Output of a DFT surrogate for possibly hypothetical materials.

[ML-HSE06] wurtzite-stannite Cu₂HgSiSe₄, strontium substitutional on mercury (Sr(Hg)) (remark: further charges may be stable): trap level E_t − E_v (+/0) = 0.0 eV
[ML-r²SCAN with HSE06 band edges] Ag₂ScInO₄ in P3̄m1, No. 164, strontium substitutional on silver (Sr(Ag)) (remark: further charges may be stable): trap level E_t − E_v (+/0) = 2.1 eV
[ML-HSE06] Mg₂ZnO₃ in P3̄m1, No. 164, tellurium substitutional on oxygen (Te(O)) (remark: further charges may be stable): trap level E_t − E_v (+/0) = 1.4 eV
[ML-HSE06] orthorhombic Sc₂W₃O₁₂, zirconium substitutional on scandium (Zr(Sc)) (remark: further charges may be stable): trap level E_t − E_v (+/0) = 5.0 eV
[ML-HSE06] SrAl₂S₄ in Fddd, No. 70, holmium substitutional on strontium (Ho(Sr)) (remark: further charges may be stable; 4f levels left out): trap level E_t − E_v (+/0) = 3.8 eV
[ML-r²SCAN+rVV10 with HSE06 band edges] LiCu₃TiTe₄ in P4̄3m, No. 215, magnesium substitutional on copper (Mg(Cu)) (remark: further charges may be stable): trap level E_t − E_v (+/0) = 1.0 eV
[ML-HSE06] Y₃ScO₆ in Ia3̄, No. 206, chlorine substitutional on oxygen (Cl(O)) (remark: further charges may be stable): trap level E_t − E_v (+/0) = 4.7 eV
[ML-HSE06] HgBe₃O₄ in P1, No. 1, holmium substitutional on mercury (Ho(Hg)) (remark: further charges may be stable; 4f levels left out): trap level E_t − E_v (+/0) = 2.8 eV